Values estimated by a neural network for real and hypothetical materials (not calculations).

Calculations on tetragonal Cs₄Te₁₀S (space group P4/mmm) with ML-r2SCAN meta-GGA yield a shear modulus of 8.5 GPa. Calculations on Hf4Zr2Mn5Ge4O30 (space group P3) with ML-r2SCAN meta-GGA yield a shear modulus of 105 GPa. With ML-r2SCAN+rVV10, we obtain for tetragonal NaAu₅Ge (space group P4/nmm) a shear modulus of 19.9 GPa. With ML-r2SCAN+rVV10, we obtain for CaO2 (space group C2/c) a shear modulus of 53 GPa. Calculations on trigonal Sr₂Ca₃V₃O₁₃ (space group P3̄) with ML-r2SCAN+U yield a shear modulus of 35.4 GPa. Calculations on tetragonal Mg₂GeBi₃As₃Se₁₃ (space group P4mm) with ML-r2SCAN+rVV10 yield a shear modulus of 17.4 GPa. With ML-r2SCAN meta-GGA, we obtain for orthorhombic TaTe (space group Cmcm) a shear modulus of 40.2 GPa. With ML-r2SCAN meta-GGA, we obtain for tetragonal Ru₂WSi (space group P4/mmm) a shear modulus of 157 GPa.